Learned estimates of DFT results for possibly hypothetical materials (not simulated directly):

1. WSe$_{2}$ (space group P6$_{3}$/mmc, hexagonal), Sb$_\text{Se}$: an ML model of the study of a defect (r²SCAN+rVV10, against HSE06's band edges) (remark: further charges may be stable) mid-gap defect formation energy in the most favourable chemical-potential limit 0.76 eV